{"formula": "GaTaO2", "sg": "P21/m", "xc": "ML-r2SCAN, quasi-harmonic to first order", "average linear CTE at room temperature (r2SCAN) [ppm/°C]": 7.6}
{"formula": "Cu3V", "sg": "Pmmn", "xc": "ML-r2SCAN, quasi-harmonic to first order", "average linear CTE at room temperature (r2SCAN) [ppm/°C]": 13.8}
{"formula": "LiZr6W3C17", "sg": "P6/mmm", "xc": "ML-r2SCAN, quasi-harmonic to first order", "average linear CTE at room temperature (r2SCAN) [ppm/°C]": 5.8}
{"formula": "CdTi4O9", "sg": "Pmmn", "xc": "ML-r2SCAN, quasi-harmonic to first order", "average linear CTE at room temperature (r2SCAN) [ppm/°C]": 5.9}